Surrogate-model predictions

When the Nb–Ti complex (Nb_{Hf}–Ti_{Hf}) in monoclinic hafnium(IV) oxide is calculated with ML-predicted HSE06 (remark: shallow levels aren't counted), the (2−/3−) charge transition level above the VBM is 5.49 eV.
We ran surrogate HSE06 on the Ag–C complex (Ag_{C}–C_{Si}) in 4H-carborundum (No. 186) (remark: shallow levels aren't counted) and found that its (2−/3−) charge transition level above the VBM is 2.96 eV.